Estimates, from a fitted model

For each compound: ML-estimated band gap [eV]; ML-estimated average volume per atom [Å³]; ML-estimated thermal conductivity [W/mK]
Ag4Hg0.75Mg0.25Si2S7 [Cc] 2.23 21.4 0.27
CsYS2 3.89 28.8 2.3
Na3Eu4InO9 3.08 14.28 3.0
InSb₂Se₃.₉₆S₀.₀₄Br 1.37 27.5 0.61
Ho₂Cd₀.₉₂Zn₀.₀₈S₄ 2.49 24.6 2.7
Sn₀.₉₁Cr₀.₀₉O₂ 3.62 11.67 34
Pb0.85Cr0.15Se 0.33 27.3 0.76
NaGe3S8Ga 3.12 23.3 1.2